Estimates from a network trained on simulations for possibly hypothetical materials (not first-principles results)

ML-r2SCAN+rVV10 gives the 1L antimonene/Ir(100) interface a unrelaxed work of separation of 2.55 J/m². ML-r2SCAN+rVV10 gives Rb3CuF5 [Ibam, orthorhombic] a hole mass of 17.8 m_e. ML-DFT-r2SCAN gives the (131) Y3O surface [Cmcm, orthorhombic] a work function of 3.12 eV. ML-r2SCAN+rVV10 gives the (001) Lu3Pd4 surface [I4/mmm, tetragonal] a work function of 4.34 eV.